| compound | space group | system | method | remark | formation energy at the VBM for charge state +2 [eV] |
|---|---|---|---|---|---|
| BeZn<sub>7</sub>Cd<sub>3</sub>Hg<sub>7</sub>Te<sub>4</sub>Se<sub>14</sub> | P-1 | Se<sub>i</sub>, under the most favorable growth conditions for the defect | ML-r2SCAN with HSE06 band edges | further charges may be stable | 1.2 |
| Sb2OS2 | P-1 | N on O's site, in the growth that favours it most | ML-r2SCAN+rVV10 with HSE06 band edges | further charges may be stable | 2.1 |
| InAl<sub>3</sub>P<sub>4</sub> | P-43m | P<sub>i</sub>, under the most favorable growth conditions for the defect | ML-r2SCAN with HSE06 band edges | further charges may be stable | 1.9 |
| RbCdCl<sub>3</sub> (rubidium cadmium chloride) | Pnma | Co<sub>Cd</sub>, under the most favorable growth conditions for the defect | ML-r2SCAN+rVV10 with HSE06 band edges | further charges may be stable | -1.0 |